Ag2MgF4 in I4/mmm, Ag on F's site
functional: ML-r²SCAN with HSE06 band edges
remark: further charges may be stable
transition level above valence band (0/-1): 2.98 eV

Zr in P6/mmm, chromium dissolved at low concentration
functional: ML-r²SCAN
heat of solution from its element: 0.77 eV

interface between Ir(001) and Ca-terminated orthorhombic perovskite-structured CaTiO3(010)
functional: ML-r²SCAN+rVV10 with HSE06 band edges
electron barrier: 1.22 eV

Cu3Cr in Pmmn, (100) surface
functional: ML-r²SCAN
work function: 4.68 eV

amorphous Co77Hf13B10
functional: ML-r²SCAN
remark: a learned potential made the glass
density: 10.00 g/cm³

TiEuO3Cl in C2/m, (131)-oriented surface
functional: ML-r²SCAN+rVV10
ionization potential: 6.84 eV

amorphous Fe41Al25Nb14Mo20
functional: ML-r²SCAN
remark: a learned potential made the glass
density: 7.21 g/cm³

Ba5TeSe4 in Immm
functional: ML-r²SCAN+rVV10
remark: without LO-TO splitting
top optical phonon: 148 cm⁻¹

F-43m BN(110) on Cmcm Ta3N5(001)
functional: ML-r²SCAN+rVV10 with HSE06 band edges
valence offset (film less substrate): -0.54 eV

W2Co2Rb4N7 in P-1
functional: ML-r²SCAN
bulk modulus: 44.3 GPa

amorphous Bi0.51Si0.42La0.07O1.71
functional: ML-r²SCAN
remark: a learned potential made the glass
static dielectric constant: 16.0

KLiSrBr4 in P21/m, interstitial Br, in the growth that favours it most
functional: ML-r²SCAN+rVV10 with HSE06 band edges
remark: further charges may be stable
formation energy with Fermi level in mid gap: 1.15 eV

Ta5Ti3Hf8Si12 in Cmm2
functional: ML-r²SCAN, quasi-harmonic to first order
mean linear thermal expansion at 300 K by r2SCAN: 6.9 10⁻⁶/K

Mo, cobalt dissolved at low concentration
functional: ML-r²SCAN
heat of solution from its element: 0.89 eV

amorphous Ti0.3Si0.7O2/4H-SiC insulator-semiconductor interface
functional: ML-r²SCAN with hybrid band edges
remark: a learned potential made the glass; this method failed a lab check
electron barrier: 1.18 eV

B solute in Ni at 600 K
functional: ML-r²SCAN
free energy of segregation to grain boundaries: -1.62 eV

amorphous Cr65B24N11 at 2.304 g/cm³
functional: ML-r²SCAN+rVV10
remark: a learned potential made the glass
Young's modulus: 231 GPa

amorphous Ta64Sc18La13Si5 oxide
functional: an ML model of a learned potential
density: 6.09 g/cm³

cubic ScSe(100)/orthorhombic Sr3GeO(100) stack
functional: ML-r²SCAN+rVV10
remark: this method failed a lab check
work of separation: 0.58 J/m²

HgCoAgSiS4 in I-4
functional: ML-r²SCAN
mean lattice thermal conductivity with one isotope of each element at 300 K by the Boltzmann equation in r2SCAN: 0.76 W/(m K)

amorphous Al0.63Si0.24Y0.13O1.62
functional: ML-r²SCAN
remark: a learned potential made the glass
formation energy: -3.17 eV/atom

Pd3MnO6 in Cmmm
functional: ML-PBEsol+U
static permittivity: 22.1

Zn3Rb15Ge4Br11 in Cm
functional: ML-r²SCAN
mean electron mass: 0.95 electron masses

LaY2Si4 in Immm, (103) surface
functional: ML-r²SCAN
work function: 3.59 eV

Cu7Tl3As3P4O26 in Fmm2
functional: ML-r²SCAN
energy of formation: -1.48 eV per atom

amorphous Ge29S34Sb30Te7
functional: ML-r²SCAN+rVV10
remark: a learned potential made the glass
Young's modulus: 30.2 GPa

SnCaS2 in P2_1/c
functional: ML-r²SCAN+rVV10
predicted band gap: 1.15 eV

Zr3Mg2N5 in R3m
functional: ML-r²SCAN
resistivity at 300 K: 94 μΩ cm

GaBO3 in R-3c
functional: ML-r²SCAN, quasi-harmonic to first order
mean linear thermal expansion at 300 K by r2SCAN: 6.1 10⁻⁶/K

FrKRb2Na2As2 in P1
functional: ML-r²SCAN
shear modulus: 6.4 GPa

Re6OsIr in P-3m1, (11-20) surface
functional: ML-PBEsol
surface energy: 3.53 J/m²

fcc Zn, ruthenium dissolved at low concentration
functional: ML-r²SCAN
heat of solution from its element: -0.11 eV